orthorhombic Sr<sub>2</sub>PdO<sub>3</sub> (001) with a cubic V<sub>3</sub>Sn (100) overlayer
functional: ML-r²SCAN+rVV10
remark: this method failed a lab check
work of separation W<sub>sep</sub>: 2.06 J m⁻²

andalusite (Al<sub>2</sub>SiO<sub>5</sub>), N<sub>Si</sub>, optimal growth conditions for forming the defect
functional: ML-r²SCAN with HSE06 band edges
remark: further charges may be stable
formation energy ΔE<sub>f</sub> with the Fermi level at the center of the bandgap: 6.83 eV

trigonal RhTe<sub>2</sub> (space group P-3m1)
functional: ML-DFT (r2SCAN)
bulk modulus B: 50.9 GPa

orthorhombic Ba<sub>4</sub>CoPO<sub>8</sub> (space group Cmmm)
functional: ML-hybrid DFT (HSE06)
predicted bandgap: 2.37 eV

orthorhombic Sn<sub>3</sub>Co<sub>2</sub>PdZn<sub>2</sub>Al (space group Amm2)
functional: ML-DFT (r2SCAN)
predicted bandgap: 0.00 eV

hexagonal CsHf<sub>2</sub>O<sub>6</sub> (space group P6<sub>3</sub>/mcm), neutral V<sub>O</sub>, in the oxygen-rich limit
functional: ML-DFT (r2SCAN)
energy of formation: -0.51 eV

CuTiF6 (space group I4/mmm)
functional: ML-DFT (r2SCAN)
ε<sub>inf</sub>: 2.70

non-crystalline In<sub>18</sub>Si<sub>20</sub>Se<sub>62</sub>
functional: ML-hybrid DFT (HSE06)
remark: a learned potential made the glass
predicted bandgap energy with band tails omitted: 2.52 eV

Mn2RuSb2 (space group P4/mbm)
functional: ML-DFT (r2SCAN)
predicted bandgap: 0.00 eV

cubic O<sub>8</sub>C<sub>7</sub>S (space group F-43m), Cl<sub>O</sub>, optimal growth conditions for forming the defect
functional: ML-r²SCAN+rVV10 with HSE06 band edges
remark: further charges may be stable
formation energy ΔE<sub>f</sub> with the Fermi level at the center of the bandgap: 1.98 eV

monoclinic BaEr<sub>2</sub>O<sub>6</sub> (space group Cc), V<sub>Er</sub>
functional: ML-r²SCAN with HSE06 band edges
remark: further charges may be stable; 4f levels left out
E(+/0) - E<sub>VBM</sub>: 0.97 eV

cubic Pd<sub>2</sub>GaAl (space group Fm-3m), neutral V<sub>Pd</sub>, in the palladium-rich limit
functional: ML-DFT (r2SCAN)
energy of formation: 1.15 eV

orthorhombic Mg<sub>2</sub>HgTe<sub>3</sub> (100) (space group Imm2)
functional: ML-r²SCAN+rVV10
specific surface energy: 0.38 J m⁻²

CsGa7As5AuSe4 (space group Cmcm)
functional: ML-r²SCAN and r²SCAN+rVV10
static k value: 13.5

tetragonal Ac<sub>3</sub>Dy<sub>3</sub>ZrGaN<sub>5</sub> (space group I-4m2), neutral V<sub>N</sub>, in the nitrogen-rich limit
functional: ML-r²SCAN+rVV10
energy of formation: 4.01 eV

tetragonal Sb<sub>8</sub>H<sub>24</sub>Cl<sub>4</sub>As<sub>2</sub>Pd (space group P4<sub>2</sub>/mnm)
functional: ML-r²SCAN+rVV10
m<sub>e</sub>*: 0.84 m₀